Values estimated by a neural network for materials that may not exist:

| formula | space group | theory | result |
|---|---|---|---|
| K₆Au₂O₇ | P2₁/c, no. 14 | ML-r²SCAN+U | estimated gap slope with log volume -0.37 eV |
| YMg₂Co₉ | R-3m, no. 166 | ML-r²SCAN | resistivity times mean free path along worst axis 15.2 ×10⁻¹⁶ Ω m² |
| La₁₂Zr₉O₅ | P4/mcc, no. 124 | ML-r²SCAN | elastic constant (C11) 118 GPa |
| CaLaCuLiO₆ | P1, no. 1 | ML-r²SCAN+U and HSE06 | largest thickness coupling k2 2.44 % |
| Ca₂ThO₄ | Pbam, no. 55 | ML-DD-r²SCANH with spin-orbit coupling | excess of the least direct gap over the band gap by DD-r2SCANH 0.039 eV |
| Ag₆Ge₂PbSe₃S₆ | Cmc2₁, no. 36 | ML-r²SCAN+rVV10 | distance to the next conduction band 0.65 eV |
| SrNiH6 | Pmn21 | ML-r²SCAN shifted to the HSE06 gap | refractive index at 589 nm 2.22 |
| CdGa₂Te₂ | R-3m, no. 166 | ML-rev-vdW-DF2 | density 5.87 g/cm³ |